These calculated values have been blurred a little, so none is exact

crystal & space group & system & theory & result \\
\hline
4H-silicon carbide & - & (Ga$_\text{Si}$ + Be$_\text{Si}$) complex & approximate hybrid DFT (HSE06) & pair binding energy for neutral defects (isolated defects minus complex) 0.33 eV \\
monoclinic HfO2 & P21/c & Mg on Hf's site next to Sc on Hf's site & approximate hybrid DFT (HSE06) & pair binding energy for Mg$_\text{Hf}^{×}$ + Sc$_\text{Hf}$′ ⇌ (Mg$_\text{Hf}$–Sc$_\text{Hf}$)′ (isolated defects minus complex) 0.68 eV \\
diamond cubic Si & Fd-3m & interstitial C next to interstitial C & approximate hybrid DFT (HSE06) & pair binding energy for Fermi energy at the conduction band edge (isolated defects minus complex) 2.4 eV \\
theta-alumina & - & (Mg$_\text{Al}$ + Mg$_\text{Al}$) complex & approximate hybrid DFT (HSE06) & trap level E$_t$ − E$_v$ (-/2-) 0.69 eV \\